crystal & symmetry & case & functional & remark & transition level ε(0/1+) measured from the VBM [eV] \\
\hline
GeTe2 & P21/c & Ge on Te's site & ML-r2SCAN with HSE06 band edges & further charges may be stable & 0.2 \\
BaScF5 & P21/c & Dy on Ba's site & ML-HSE06 hybrid DFT & further charges may be stable; 4f levels left out & 8.0 \\
pyrite-type SiN$_{2}$ & - & substitutional sulfur on the nitrogen site (SN) & ML-HSE06 hybrid DFT & further charges may be stable & 4.5 \\
Ag$_{3}$NbSe$_{2}$S$_{2}$ & #35 & substitutional fluorine on the selenium site (FSe) & ML-HSE06 hybrid DFT & further charges may be stable & 1.2 \\
CaSn$_{2}$F$_{6}$ & #2 & substitutional holmium on the calcium site (HoCa) & ML-r2SCAN+rVV10 with HSE06 band edges & further charges may be stable; 4f levels left out & 3.3 \\
SrCu$_{2}$Se$_{2}$ & #141 & substitutional fluorine on the selenium site (FSe) & ML-r2SCAN+rVV10 with HSE06 band edges & further charges may be stable & 1.3 \\
Mg$_{2}$AlGaPN$_{5}$ & #1 & substitutional chromium on the magnesium site (CrMg) & ML-r2SCAN with HSE06 band edges & further charges may be stable & 2.3 \\
Aurivillius-phase calcium bismuth tantalate & #36 & substitutional nickel on the tantalum site (NiTa) & ML-r2SCAN with HSE06 band edges & further charges may be stable & 0.7 \\
Al$_{10}$C$_{3}$N$_{6}$ & #160 & substitutional oxygen on the nitrogen site (ON) & ML-r2SCAN with HSE06 band edges & further charges may be stable & 1.6 \\
indium(II) selenide (InSe) & #160 & substitutional chlorine on the selenium site (ClSe) & ML-HSE06 hybrid DFT & further charges may be stable & 1.2 \\
BiB$_{2}$O$_{4}$F & #145 & bismuth-site vacancy (VBi) & ML-HSE06 hybrid DFT & further charges may be stable & 1.5 \\
CuMgVO$_{4}$ & #63 & substitutional aluminum on the magnesium site (Al$_{\mathrm{Mg}}$) & ML-DD-RSH-CAM & further charges may be stable & 2.0 \\